A fitted model's guesses.

| formula | functional | remark | work of separation [J m⁻²] |
|---|---|---|---|
| P-4m2 Si3Ge (112) [diamond structure (110)] with an Imma Ca3GeO (110) overlayer | ML-r²SCAN+rVV10 | this method failed a lab check | 2.01 |
| P-3m1 HfTe2(0001) on P-31m Li2ZrF6(10-10) | ML-r²SCAN+rVV10 | this method failed a lab check | 0.18 |
| Pm-3m LaCd(111) on P63/mmc Ru(0001), fit 3 | ML-r²SCAN+rVV10 | this method failed a lab check | 3.07 |
| P63mc AlN (10-10) with a R-3m PdCoO2 (01-12) overlayer | ML-r²SCAN+rVV10 | this method failed a lab check | 1.92 |